Approximate values from a learned model for materials that may not exist (not first-principles results).

[ML-DFT (r2SCAN)] amorphous Si42Ti40Sc18 oxide (remark: a learned potential made the glass): E_form = -3.06 eV/atom
[ML-DFT (r2SCAN)] Si₂₇.₂Y₈.₁O₆₀.₈N₃.₉ glass (remark: a learned potential made the glass): E_form = -2.97 eV/atom
[ML-DFT (r2SCAN)] amorphous Si83Ti17 oxide (remark: a learned potential made the glass): E_form = -2.94 eV/atom
[ML-r2SCAN+D3] SiAsSe glass (atomic ratio Si:As:Se = 9:14:77) (remark: a learned potential made the glass): E_form = -0.08 eV/atom
[ML-r2SCAN+D3] AsS glass (atomic ratio As:S = 53:47) (remark: a learned potential made the glass): E_form = -0.01 eV/atom
[ML-r2SCAN+D3] GeSiTeS glass (atomic ratio Ge:Si:Te:S = 15:15:54:16) (remark: a learned potential made the glass): E_form = -0.10 eV/atom
[ML-DFT (r2SCAN)] Al₂₀.₄Si₉.₅Ta₄.₄Sc₂.₂O₆₃.₆ glass (remark: a learned potential made the glass): E_form = -3.07 eV/atom
[ML-r2SCAN+D3] GeTeS glass (atomic ratio Ge:Te:S = 23:65:12) (remark: a learned potential made the glass): E_form = 0.02 eV/atom
[ML-DFT (r2SCAN)] GaScTiON glass (23.8 at.% Ga, 15.6 at.% Sc, 3.9 at.% Ti, 36.9 at.% O and 19.9 at.% N) (remark: a learned potential made the glass): E_form = -2.14 eV/atom
[ML-DFT (r2SCAN)] Si₃₄.₆Al₁.₈O₄₇.₁N₁₆.₅ glass (remark: a learned potential made the glass): E_form = -2.34 eV/atom
[ML-r2SCAN+D3] SiAsTeS glass (atomic ratio Si:As:Te:S = 25:45:12:18) (remark: a learned potential made the glass): E_form = -0.07 eV/atom
[ML-r2SCAN+D3] amorphous Ga14Sb9Se65Te12 (remark: a learned potential made the glass): E_form = -0.19 eV/atom
[ML-DFT (r2SCAN)] Si₂₉.₃Ta₅.₆O₅₀.₁N₁₅ glass (remark: a learned potential made the glass): E_form = -2.39 eV/atom
[ML-DFT (r2SCAN)] amorphous Ba59Si38Ti3 oxide (remark: a learned potential made the glass): E_form = -3.11 eV/atom
[ML-DFT (r2SCAN)] Si₂₂.₄Al₁₄.₃O₅₇.₆N₅.₇ glass (remark: a learned potential made the glass): E_form = -2.78 eV/atom
[ML-r2SCAN+D3] GeSiAsSe glass (atomic ratio Ge:Si:As:Se = 23:10:8:59) (remark: a learned potential made the glass): E_form = -0.20 eV/atom
[ML-DFT (r2SCAN)] amorphous As91Al9 oxynitride with 30% N (remark: a learned potential made the glass): E_form = -1.43 eV/atom
[ML-DFT (r2SCAN)] Al₁₇.₃Si₁₂.₄Y₇.₉O₆₂.₅ glass (remark: a learned potential made the glass): E_form = -3.21 eV/atom
[ML-DFT (r2SCAN)] Si₁₆.₆La₁₂Mg₁₀.₁O₆₁.₃ glass (remark: a learned potential made the glass): E_form = -3.23 eV/atom
[ML-r2SCAN+D3] GaGeSbSe glass (atomic ratio Ga:Ge:Sb:Se = 11:7:3:79) (remark: a learned potential made the glass): E_form = -0.16 eV/atom
[ML-r2SCAN+D3] SbTeSe glass (atomic ratio Sb:Te:Se = 19:7:74) (remark: a learned potential made the glass): E_form = -0.02 eV/atom
[ML-DFT (r2SCAN)] amorphous Al52Y32Si16 oxide (remark: a learned potential made the glass): E_form = -3.33 eV/atom
[ML-DFT (r2SCAN)] amorphous Mg58Si33Al9 oxide (remark: a learned potential made the glass): E_form = -2.94 eV/atom
[ML-r2SCAN+D3] SiSbSeS glass (atomic ratio Si:Sb:Se:S = 3:29:27:41) (remark: a learned potential made the glass): E_form = -0.17 eV/atom